Surrogate-model predictions

Crystal  Theory  Remark  Work of separation [J/m²]
Ga₂AsP(100) [zincblende (110)] with a CuInS₂(110) overlayer  ML-estimated r2SCAN+rVV10  -  1.63
Mg(0001)/W5Si3-type Mo₅Si₃(101) interface  ML-estimated r2SCAN+rVV10  this method has passed no lab check, and failed one on pairs that react  2.35